Properties predicted by machine learning for real and hypothetical materials (not calculations)

[ML-r2SCAN] Al3Si2B7AsP9 [R3m], temperature: 300: mean lattice thermal conductivity with one isotope of each element at 300 K by the Boltzmann equation in r2SCAN = 103 W/(m K)
[ML-r2SCAN+rVV10] C12H11MnIPb3O [P-1]: mean electron effective mass = 2.4 m_e
[ML-r2SCAN] Hf4TiGe [P4/mcc]: plasma frequency = 2.5 eV
[ML-r2SCAN] Cu2UO2(AsO4)2 [C2/m]: hole mass = 7 m_e
[ML-r2SCAN] Zr2Ti3Ru [P6_3/mmc], neutral V_{Zr} center, Zr-rich growth conditions: formation energy = 3.2 eV
[ML-HSE06] BaMg2P2 [P-3m1], Cr_{Mg} center (remark: further charges may be stable): transition level above valence band (+1/0) = 0.6 eV
[ML-r2SCAN+rVV10 with HSE06 band edges] Pnma TiSi(001) on Pnma Ca2GeO4(010) (remark: this method failed a lab check): electron barrier = 0.9 eV
[ML-r2SCAN+rVV10] RhBrCl2 [C2/m]: hole mass = 2.5 m_e
[an ML model of a learned potential] amorphous Si56Ta44 oxide: density = 4.2 g/cm³
[ML-r2SCAN+rVV10] Zr(0001) bonded to rock salt-type TiC(110) (remark: this method failed a lab check): work of separation = 5.2 J/m²
[ML-r2SCAN] Rb2BaSnTe4 [Cm]: electronic permittivity = 5.2
[ML-r2SCAN+rVV10] KMgZn3SnP4 [Cm]: formation energy = -0.4 eV/atom
[ML-r2SCAN] Ni3Bi2As6O18 [P321]: predicted band gap = 2.7 eV
[ML-r2SCAN] crystalline HfVN2 on amorphous HfSiO4 (remark: a learned potential made the glass; this method failed a lab check): effective work function = 3.8 eV
[ML-r2SCAN+rVV10] Bi2CoIrSe2 [P21], (201) surface, from the bulk band edges: ionization energy = 4.8 eV
[ML-HSE06] YbF3 [P-3c1], interstitial Yb (remark: further charges may be stable): transition level above valence band (+1/0) = 5.8 eV
[ML-r2SCAN] Cr65Cu35 glass (remark: a learned potential made the glass): density = 7.2 g/cm³
[ML-HSE06] amorphous Al0.55Si0.45O1.011N0.476 (remark: a learned potential made the glass): predicted gap with tail states = 4.4 eV
[ML-r2SCAN] amorphous Nb60W22Bi11Ag7 oxide (remark: a learned potential made the glass): static dielectric constant = 20
[ML-r2SCAN] Y2InN [Cmcm], neutral V_{N} center, N-rich growth conditions: formation energy = 4.2 eV
[an ML model of a learned potential] amorphous Ge43Sb57: density = 5.5 g/cm³
[ML-r2SCAN with HSE06 band edges] iron chromium sulfide [C2/m], P_{S} center, Δμ at the growth limit of lowest defect ΔH_f (remark: further charges may be stable): formation energy with Fermi level in mid gap = 1.1 eV
[ML-r2SCAN+rVV10] In2GeTa2Se6 [C2/m]: plasma frequency = 2.0 eV
[ML-r2SCAN] amorphous SiO2/HfO2 with an oxide layer of 75% Ta and 25% B (remark: a learned potential made the glass; this method failed a lab check; the HfO2 is largely crystalline): threshold shift = -0.21 V